Surrogate-model predictions

{"compound": "Pd7Se4(100)/Zn2PN3(100)", "method": "surrogate r²SCAN+rVV10", "remark": "this method failed a lab check: work of separation", "work of separation per unit area [J/m²]": 1.48}
{"compound": "SeO2(100)/SrCO3(100)", "method": "surrogate r²SCAN+rVV10", "work of separation per unit area [J/m²]": 0.68}
{"compound": "R-3m KDyS2(10-14) on F-43m NbRuSb(110)", "method": "surrogate r²SCAN+rVV10", "work of separation per unit area [J/m²]": 1.04}
{"compound": "LaMg3(100)/BeO(10-10)", "method": "surrogate r²SCAN+rVV10", "remark": "this method failed a lab check: work of separation", "work of separation per unit area [J/m²]": 0.95}
{"compound": "P6/mmm LaCu2(10-10) on Pmmn Cu3Sn(021)", "method": "surrogate r²SCAN+rVV10", "work of separation per unit area [J/m²]": 2.59}
{"compound": "NiGe(101)/CoGa(110)", "method": "surrogate r²SCAN+rVV10", "work of separation per unit area [J/m²]": 2.84}
{"compound": "Ti(0001)/TeO2(110)", "method": "surrogate r²SCAN+rVV10", "remark": "this method failed a lab check: work of separation", "work of separation per unit area [J/m²]": 6.09}
{"compound": "NiAl(110)/Sr2In2O5(100)", "method": "surrogate r²SCAN+rVV10", "remark": "this method failed a lab check: work of separation", "work of separation per unit area [J/m²]": 2.42}